ML estimates (not calculations).

Within ML-r2SCAN+rVV10 with HSE06 band edges, single-layer germanium monosulfide on a zirconium silicon sulfide electrode (remark: this method failed a lab check) is found to have a Φ_Bn of 1.60 eV. Within ML-r2SCAN+rVV10, the (Na_In + In_Na) defect complex in NaInTe2 (I-42d) (charge: 0) is found to have a ΔE for site exchange of a nearby atom pair of 1.35 eV. titanium(0001) on anatase-structured titanium dioxide (101) was studied in ML-r2SCAN+rVV10 with HSE06 band edges, where its Φ_Bn equals 0.04 eV. Within ML-r2SCAN+rVV10, N-Si-C glass (42 at.% Si and 11 at.% C, balance N, mass density 2.310 g cm⁻³) (remark: a learned potential made the glass) is found to have a Young's modulus (Y) of 176 GPa. Within ML-r2SCAN+rVV10, AgF3 (C2/m) is found to have an effective mass of a hole (m*_h) of 2.21 m_e. La0.6Si0.31Hf0.09O1.7 glass was studied in ML-r²SCAN (remark: a learned potential made the glass), where its ε(0) equals 17.9. HfWNi6 (P6_3/mmc) was studied in ML-r²SCAN, where its ρ(300 K) equals 27.5 micro-ohm cm. Within ML-HSE06, on the structure from r2SCAN+U, VSi2O7 (P2_1) is found to have an ε_∞ (HSE06) of 2.97. Within ML-r²SCAN, Ga0.5Al0.5O1.5 glass (remark: a learned potential made the glass) is found to have a formation energy per atom of -2.68 eV atom⁻¹. AgGaAl2S5 (Pna2_1) was studied in ML-r²SCAN, where its bulk modulus K equals 41.2 GPa. Ti0.72P0.28O2.14 glass was studied in ML-r2SCAN+rVV10 (remark: a learned potential made the glass), where its Young's modulus (Y) equals 87 GPa. Within ML-r²SCAN, a NbSn2/Ga2AsSb(001) stack is found to have a γ_int of 0.80 J m-2. C8H16LiO12(0 0 1) (P-1) (from the bulk band edges) was studied in ML-HSE06, where its ionisation energy equals 6.49 eV. Within ML-r2SCAN+rVV10, Si9H8O (P2_1/c) is found to have a conduction-band effective mass of 1.18 m_e. Within ML-r2SCAN+rVV10 with HSE06 band edges, a bixbyite lutetium oxide (100)/tetragonal InGaP2(001) [zincblende (100)] heterostructure is found to have a VBM of Lu2O3 relative to InGaP2 of -2.72 eV. BL CaHI was studied in ML-r2SCAN+rVV10 (remark: this method failed a lab check), where its separation work equals 0.229 J m-2. Within ML-r2SCAN+rVV10, HgZn3Si21P3 (C2/m) is found to have an effective mass of a hole (m*_h) of 0.44 m_e. Pt3Te4 on AlGaN2(000-1) was studied in ML-r2SCAN with HSE06 band edges (remark: this method failed a lab check), where its Φ_Bn equals 3.17 eV. Within ML-RPBE, the (110) surface of YMgNa2 (Fm-3m) is found to have an O adsorption energy (RPBE) of -2.64 eV. Within ML-r²SCAN, the (F_Se + Se_F) defect complex in RbThSe2F (P2_1/m) (charge: 0) is found to have a ΔE for site exchange of a nearby atom pair of 1.58 eV. In2NiF6 (C2/m) was studied in ML-r2SCAN+U+rVV10, where its estimated electronic band gap equals 2.21 eV. Within ML-r²SCAN, Ti2Pt2N (P-3m1) is found to have a bulk modulus K of 219 GPa. Co and Ni on each other's sites in AlFe2Co7Ni7 (Amm2) (charge: 0) was studied in ML-r²SCAN, where its ΔE for site exchange of a nearby atom pair equals -0.12 eV. a-HfO2 with a crystalline HfWC2 overlayer was studied in ML-r²SCAN (remark: a learned potential made the glass; this method failed a lab check), where its EWF equals 3.96 eV.